Machine-learning estimates, not calculations

Fm-3m Cu(100) on Cmcm Zr3AlN(001) was studied in ML-estimated r²SCAN+rVV10, where its interface separation energy equals 3.25 J m⁻².